Task: estimate the ML-r2SCAN result for YRhPt (space group Imma).
Answer: formation enthalpy with spin-orbit coupling -0.97 eV atom⁻¹

Q: What does ML-r²SCAN+rVV10 give for CeCuTe3 (space group C2/m)?
A: The formation enthalpy with spin-orbit coupling is -0.85 eV atom⁻¹.

Task: estimate the ML-r²SCAN+rVV10 result for NaBaScTe3 (space group Cmcm).
Answer: formation enthalpy with spin-orbit coupling -1.56 eV atom⁻¹

Q: What does ML-r2SCAN give for Nb13Al5Mo (space group Pmmm)?
A: The formation enthalpy with spin-orbit coupling is -0.22 eV atom⁻¹.